# Machine-learning estimates for known or invented materials

Q: What does ML-r2SCAN+rVV10 with HSE06 band edges give for a Te-on-Ca antisite defect (Te_Ca) in CaMg₂Te₃ (Pnnm) (in the growth limit that most favours this defect) (remark: further charges may be stable)?
A: The energy of defect formation with the Fermi level at the gap centre is 1.13 eV.

Q: What does ML-r2SCAN+rVV10 with HSE06 band edges give for the In(001)–Bi₂Te₃ monolayer interface (remark: this method failed a lab check)?
A: The E_c − E_F at the interface is -0.75 eV.

Q: What does ML-r²SCAN give for In2TeS2 (I41md)?
A: The electronic dielectric constant is 5.47.

Task: estimate the ML-r2SCAN+rVV10 with HSE06 band edges result for a S vacancy (V_S) in SSeSn (P-3m1) (in the growth limit that most favours this defect) (remark: further charges may be stable).
Answer: energy of defect formation with the Fermi level at the gap centre 1.03 eV

Task: estimate the ML-r2SCAN with hybrid band edges result for an a-Sn₀.₇Lu₀.₃O₁.₁₃N₀.₄₈/4H-SiC stack (remark: a learned potential made the glass; this method failed a lab check).
Answer: electron barrier height -1.58 eV

Q: What does an ML model of a learned potential give for amorphous Te69Ti31 oxynitride with 38% N?
A: The mass density ρ_m is 4.70 g/cc.

Task: estimate the ML-r2SCAN+rVV10 result for the HfTe₂–SnSe monolayer interface.
Answer: unrelaxed separation energy per unit area 0.33 J/m²

Task: estimate the ML-r2SCAN+rVV10 result for amorphous Ta57Y43 oxynitride with 65% N (remark: a learned potential made the glass).
Answer: material density 7.64 g/cc